Rh(001) on top of MgSiN2(100)
functional: ML-r2SCAN+rVV10 with HSE06 band edges
electron injection barrier: 3.45 eV